O5Ra2U (P212121) / ML-r2SCAN meta-GGA / estimated band gap E_g: 2.38 eV
Bi4Na4Sc3Zr (I4/mmm) / ML-r2SCAN+rVV10 / K_0: 35.4 GPa
P3SeTe4Tm4Y4 (R-3m) / ML-r2SCAN+rVV10 / unscreened plasma frequency: 3.20 eV
Nb4O18Sr2Ti3 (P21/c) / ML-r2SCAN meta-GGA / elastic shear modulus: 61 GPa